Surrogate-model predictions

## Ir2P(111) on top of HoN(100)
estimated r²SCAN+rVV10 results
remark: this method failed a lab check: work of separation
W_sep: 2.4 J m-2

## TiAl3(112) on top of Rb2Se(111)
estimated r²SCAN+rVV10 results
remark: this method failed a lab check: work of separation
W_sep: 0.4 J m-2

## ScPt(111) on top of Pt2Si(101)
estimated r²SCAN+rVV10 results
W_sep: 2.9 J m-2

## rhombohedral LaAlO3(10-14) on top of YVO4(110)
estimated r²SCAN+rVV10 results
W_sep: 2 J m-2

## Sr3SnO(100) on top of FeNi3(100)
estimated r²SCAN+rVV10 results
W_sep: 2.5 J m-2

## Pm-3m ThRh3(111) on I41/amd BaCu2O2(100)
estimated r²SCAN+rVV10 results
remark: this method failed a lab check: work of separation
W_sep: 2 J m-2

## trigonal Pr2O3(0001) on top of GaP(111)B
estimated r²SCAN+rVV10 results
W_sep: 1.2 J m-2

## Mg(10-10) on top of HfSi(110)
estimated r²SCAN+rVV10 results
W_sep: 1.8 J m-2

## MgGeAs2(110) on top of MgGeP2(110)
estimated r²SCAN+rVV10 results
W_sep: 1.6 J m-2

## NbAu2(11-20) on top of YSe(100)
estimated r²SCAN+rVV10 results
W_sep: 2.1 J m-2

## Tl(10-10) on top of Sn(110)
estimated r²SCAN+rVV10 results
W_sep: 1 J m-2

## KF(100) on top of BaO(100)
estimated r²SCAN+rVV10 results
W_sep: 0.7 J m-2

## LaPb3(100) on top of MoGe2(101)
estimated r²SCAN+rVV10 results
W_sep: 2.2 J m-2

## Re(0001) on top of InN(0001)B
estimated r²SCAN+rVV10 results
remark: this method failed a lab check: work of separation
W_sep: 3.5 J m-2

## Fm-3m Pt(111) on P4/mcc NbTe4(110)
estimated r²SCAN+rVV10 results
W_sep: 1.6 J m-2

## Fm-3m LaN(100) on Pca21 PtGeSe(010)
estimated r²SCAN+rVV10 results
W_sep: 0.9 J m-2

## HgF2(111) on top of CdO(100)
estimated r²SCAN+rVV10 results
W_sep: 1 J m-2

## CuZn(110) bonded to SnO(001)
estimated r²SCAN+rVV10 results
remark: this method failed a lab check: a work of adhesion's change between two substrates
W_sep: 0.8 J m-2

## Ti2AlN(0001) on top of TiIr3(110)
estimated r²SCAN+rVV10 results
W_sep: 6 J m-2

## TmAu(100) on top of HoN(100)
estimated r²SCAN+rVV10 results
remark: this method failed a lab check: work of separation
W_sep: 2.6 J m-2

## Cu3Sn(001) on top of Bi2MoO6(100)
estimated r²SCAN+rVV10 results
remark: this method failed a lab check: work of separation
W_sep: 0.6 J m-2

## LaMg(110) on top of InS(100)
estimated r²SCAN+rVV10 results
remark: this method failed a lab check: work of separation
W_sep: 2.4 J m-2

## I4/m Ti5Se4(110) on P-3m1 CaCd2As2(10-11)
estimated r²SCAN+rVV10 results
remark: this method failed a lab check: work of separation
W_sep: 0.6 J m-2

## CoSn(10-10) on top of 4H SiC(11-20)
estimated r²SCAN+rVV10 results
remark: this method failed a lab check: work of separation
W_sep: 2.7 J m-2

## ZnV2O6(10-1) on top of NaN3(11-20)
estimated r²SCAN+rVV10 results
W_sep: 0.5 J m-2

## Fm-3m Co(100) on Pnma Sb2S3(100)
estimated r²SCAN+rVV10 results
remark: this method failed a lab check: work of separation
W_sep: 2.2 J m-2

## Bi2O2Se(103) on top of Nd2S3(101)
estimated r²SCAN+rVV10 results
W_sep: 0.8 J m-2

## Mn3Ga(001) on top of CaO(100)
estimated r²SCAN+rVV10 results
remark: this method failed a lab check: work of separation
W_sep: 1 J m-2

## Sr2B2O5(001) on top of rhombohedral LaAlO3(01-12)
estimated r²SCAN+rVV10 results
W_sep: 1.5 J m-2

## Mg2GeO4(110) on top of Cu3TaTe4(110)
estimated r²SCAN+rVV10 results
W_sep: 1 J m-2

## Ba2ZnN2(110) on top of PbO(100)
estimated r²SCAN+rVV10 results
W_sep: 0.5 J m-2

## Mo5Si3(101) on top of Pd(111)
estimated r²SCAN+rVV10 results
W_sep: 4.7 J m-2